Rough figures, taken from calculations and perturbed at random.

The value we adopt for the approximate r²SCAN+rVV10 with HSE06 band edges conduction-band edge of the top layer above that of the bottom layer of the ZrSe2/WSeS vdW heterojunction is -0.6 eV.
Method: approximate r²SCAN+rVV10 with HSE06 band edges; property: conduction-band edge of the top layer above that of the bottom layer; structure: the CdPSe3/MoSi2N4 vdW heterojunction; value: -0.22 eV.
Using approximate r²SCAN+rVV10 with HSE06 band edges, we find that the conduction-band edge of the top layer above that of the bottom layer for the PtSeS/Mo0.75W0.25Te2 vdW heterojunction is -0.6 eV.
The approximate r²SCAN+rVV10 with HSE06 band edges number for the conduction-band edge of the top layer above that of the bottom layer of the CdCl2/Sb2Te2Se vdW heterojunction is 0.7 eV.
Based on approximate r²SCAN+rVV10 with HSE06 band edges, the conduction-band edge of the top layer above that of the bottom layer for the CdPSe3/In2Se3-tet vdW heterojunction is estimated at -0.1 eV.
For ZrNI on MgAl2Se4, we find the approximate r²SCAN+rVV10 with HSE06 band edges conduction-band edge of the top layer above that of the bottom layer to be -1.2 eV.
For a system consisting of the BiTeI/MoS2 vdW heterojunction, the approximate r²SCAN+rVV10 with HSE06 band edges conduction-band edge of the top layer above that of the bottom layer is about -0.85 eV.
